formula  space group  case  method  result
Ag3VTe4  P-43m, #215  interstitial hydrogen atom  ML-r²SCAN, against HSE06's band edges  deepest defect level measured from the nearest band edge 0.40 eV
TiNi4GeO8  Fd-3m, #227  -  ML-DFT-HSE06  estimated direct gap E_g^dir 4.3 eV
LuPO4  I4_1/amd, #141  -  ML-PBEsol+U  optical birefringence 0.10
Pnma Sb2S3(100) on Fm-3m NaBr(100)  -  -  ML-r²SCAN+rVV10 with HSE06 band edges  conduction band offset (Sb2S3 relative to NaBr) -2.4 eV
K3Ag3Bi2  R-3m, #166  -  ML-r²SCAN shifted to the HSE06 gap  refractive index n (λ → ∞) 3.2
Cd5V  C2/m, #12  -  ML-DFT-r2SCAN  density 8.0 g/cc
SnScTe6  C2/m, #12  -  ML-r²SCAN+rVV10  net magnetization 0.00 μB/atom
CaYMgGa  F-43m, #216  -  ML-DFT-r2SCAN  ε″ (interband, 1.5 eV) 19
La2Cu15Al2  R-3m, #166  -  ML-DFT-r2SCAN  −ε′/ε″ (633 nm) 0.9
HgRuTeO6  P1, #1  -  ML-DFT-r2SCAN  E_coh (SOC) 3.8 eV per atom
K2BaNpO5  Immm, #71  -  ML-r²SCAN+U  net magnetization 0.00 μB/atom
film of orthorhombic CoB(210) on tetragonal BaTiO3(100)  -  -  ML-r²SCAN+rVV10  interface dipole Δ 0.7 eV